Rough figures, taken from calculations and perturbed at random

When Mg at the Hf position complexed with In at the Hf position in monoclinic HfO2 (P2_1/c, no. 14) is calculated with approximate HSE (remark: the host may rearrange around In_Hf–Mg_Hf(0); the host may rearrange around Mg_Hf(+1)), the pairing energy (In_Hf[-] + Mg_Hf[+] ⇌ (In_Hf–Mg_Hf)[0], > 0 is attractive) is 1.47 eV.
We ran approximate HSE on Zr at the Si position complexed with Ga at the Si position in low quartz (SiO2) and found that its pairing energy (EF at midgap, > 0 is attractive) is -0.03 eV.
We ran approximate HSE on N at the O position complexed with Al at the Zr position in monoclinic ZrO2 (P2_1/c, no. 14) (remark: Al_Zr–N_O(+6) has rearranged away from the named sites; Al_Zr–N_O(+6) may not be converged; the host may rearrange around Al_Zr(+1)) and found that its pairing energy (Al_Zr[+] + N_O[5+] ⇌ (Al_Zr–N_O)[6+], > 0 is attractive) is 3.19 eV.
We ran approximate HSE on Ca on La's site next to Si on Al's site in rhombohedral LaAlO3 (R-3c) and found that its pairing energy (EF at the VBM, > 0 is attractive) is 0.09 eV.
When a substitutional Sn impurity complexed with a substitutional Bi impurity in Si is calculated with approximate HSE, the pairing energy (EF at the VBM, > 0 is attractive) is -0.21 eV.
We ran approximate HSE on Y at the Zr position complexed with C at the O position in ordered Hf0.5Zr0.5O2 (Pc, no. 7) (alloy with ordered site occupancy) (remark: C_O–Y_Zr(+5) has rearranged away from the named sites; C_O–Y_Zr(+5) may not be converged; the host may rearrange around C_O(+6); C_O(+6) may not be converged) and found that its pairing energy (C_O[6+] + Y_Zr[-] ⇌ (C_O–Y_Zr)[5+], > 0 is attractive) is 1.09 eV.
When a substitutional N impurity complexed with a substitutional In impurity in Ge is calculated with approximate HSE, the pairing energy (EF at midgap, > 0 is attractive) is 1.38 eV.
We ran approximate HSE on a B-site vacancy complexed with C at the B position in h-BN (remark: v_B can rearrange into a lower defect) and found that its pairing energy (C_B[0] + V_B[-] ⇌ (C_B–V_B)[-], > 0 is attractive) is 2.61 eV.
We ran approximate HSE on a Te-site vacancy complexed with N at the Te position in ZnTe (remark: N_Te–v_Te can rearrange into a lower defect; v_Te can rearrange into a lower defect) and found that its pairing energy (N_Te[-] + V_Te[2+] ⇌ (N_Te–V_Te)[+], > 0 is attractive) is 0.98 eV.
We ran approximate HSE on a La-site vacancy complexed with Zr at the La position in A-La2O3 (remark: the host may rearrange around Zr_La–v_La(-4); Zr_La–v_La(-4) may not be converged) and found that its pairing energy (Zr_La[-] + V_La[3-] ⇌ (Zr_La–V_La)[4-], > 0 is attractive) is 0.15 eV.
When H in an interstitial position complexed with Ge at the Ga position in monoclinic Ga2O3 is calculated with approximate HSE, the pairing energy (EF at midgap, > 0 is attractive) is -0.48 eV.
When a vacancy of S next to a vacancy of S in 2H-MoS2 (P63/mmc) is calculated with approximate HSE, the pairing energy (EF at the VBM, > 0 is attractive) is 0.04 eV.
When Ge on In's site next to N on O's site in bixbyite In2O3 (Ia-3) is calculated with approximate HSE, the pairing energy (EF at midgap, > 0 is attractive) is 0.49 eV.
When a Sb-site vacancy complexed with Si at the Sb position in GaSb is calculated with approximate HSE (remark: Si_Sb–v_Sb can rearrange into a lower defect; v_Sb can rearrange into a lower defect), the pairing energy (EF at midgap, > 0 is attractive) is 0.63 eV.
We ran approximate HSE on Si on Ga's site next to a vacancy of In in InGaZnO4 (P2/m) (an ordered alloy) (remark: Si_Ga–v_In(+2) can rearrange into a lower defect; the host may rearrange around Si_Ga–v_In(+2); a lower state of Si_Ga–v_In(+2) may be missing; Si_Ga–v_In can rearrange into a lower defect; the host may rearrange around v_In(0)) and found that its pairing energy (EF at the VBM, > 0 is attractive) is 0.85 eV.
We ran approximate HSE on Li on Ga's site next to Mn on Ga's site in wurtzite GaN (P63mc) and found that its pairing energy (Li_Ga[2-] + Mn_Ga[-] ⇌ (Li_Ga–Mn_Ga)[3-], > 0 is attractive) is -0.98 eV.
We ran approximate HSE on F on O's site next to F on O's site in rutile SnO2 (P42/mnm) and found that its pairing energy (F_O[+] + F_O[+] ⇌ (F_O–F_O)[2+], > 0 is attractive) is -0.14 eV.
We ran approximate HSE on Al on Ti's site next to Nb on Ti's site in anatase TiO2 (I41/amd) and found that its pairing energy (Al_Ti[-] + Nb_Ti[+] ⇌ (Al_Ti–Nb_Ti)[0], > 0 is attractive) is 0.29 eV.
We ran approximate HSE on Ge on Al's site next to Zr on Al's site in α-Al2O3 (R-3c) and found that its pairing energy (Ge_Al[-] + Zr_Al[+] ⇌ (Ge_Al–Zr_Al)[0], > 0 is attractive) is 1.61 eV.
When Ti at the Hf position complexed with B at the Si position in HfSiO4 (I4_1/amd, no. 141) is calculated with approximate HSE, the pairing energy (neutral pair from neutral constituents, > 0 is attractive) is -0.07 eV.
We ran approximate HSE on a Sc-site vacancy complexed with Zr at the Sc position in cubic Sc2O3 and found that its pairing energy (neutral pair from neutral constituents, > 0 is attractive) is 3.61 eV.
We ran approximate HSE on P on Si's site next to a vacancy of Si in 4H-SiC (P63mc) (remark: P_Si–v_Si can rearrange into a lower defect; v_Si can rearrange into a lower defect) and found that its pairing energy (neutral pair from neutral constituents, > 0 is attractive) is 2.54 eV.
We ran approximate HSE on a Zn-site vacancy complexed with N at the O position in ZnO (remark: N_O–v_Zn can rearrange into a lower defect) and found that its pairing energy (EF at the CBM, > 0 is attractive) is -0.5 eV.
We ran approximate HSE on P at the Se position complexed with P at the Se position in 2H-WSe2 (remark: P_Se–P_Se(0) has its parts in two layers) and found that its pairing energy (P_Se[0] + P_Se[0] ⇌ (P_Se–P_Se)[0], > 0 is attractive) is -0.08 eV.
When Zn at the In position complexed with Be at the In position in InP is calculated with approximate HSE, the pairing energy (Be_In[-] + Zn_In[-] ⇌ (Be_In–Zn_In)[2-], > 0 is attractive) is 0.02 eV.
We ran approximate HSE on H in an interstitial position complexed with Al at the Zn position in ZnSe and found that its pairing energy (Al_Zn[+] + H_i[+] ⇌ (Al_Zn–H_i)[2+], > 0 is attractive) is -0.36 eV.
When S on C's site next to Sn on C's site in C (Fd-3m) is calculated with approximate HSE (remark: S_C–Sn_C(0) has rearranged away from the named sites; the host may rearrange around S_C–Sn_C(0); S_C–Sn_C(0) may not be converged), the pairing energy (neutral pair from neutral constituents, > 0 is attractive) is 0.51 eV.
We ran approximate HSE on an O-site vacancy complexed with N at the O position in tetragonal GeO2 and found that its pairing energy (EF at the CBM, > 0 is attractive) is 0.68 eV.
When F at the O position complexed with F at the O position in tetragonal SnO is calculated with approximate HSE, the pairing energy (F_O[+] + F_O[+] ⇌ (F_O–F_O)[2+], > 0 is attractive) is 0.25 eV.
We ran approximate HSE on Te at the As position complexed with In at the Ga position in GaAs and found that its pairing energy (neutral pair from neutral constituents, > 0 is attractive) is -0.15 eV.
When C at the As position complexed with C at the As position in CuAu-type In0.5Ga0.5As (alloy with ordered site occupancy) is calculated with approximate HSE (remark: the host may rearrange around C_As–C_As(0)), the pairing energy (neutral pair from neutral constituents, > 0 is attractive) is 0.68 eV.
When Si at the Al position complexed with Be at the Al position in AlN is calculated with approximate HSE, the pairing energy (Be_Al[-] + Si_Al[+] ⇌ (Be_Al–Si_Al)[0], > 0 is attractive) is 0.14 eV.